Learned estimates of DFT results for possibly hypothetical materials (not simulated directly)

When Cs₂CaI₃Cl [P2₁/c] is calculated with ML-r2SCAN+rVV10 shifted to the HSE06 gap, the n∞ is 1.76.